Learned estimates of DFT results for known or invented materials (not first-principles results).

[ML-r2SCAN] KGaAl2O5 (space group Ima2): optical dielectric constant = 2.81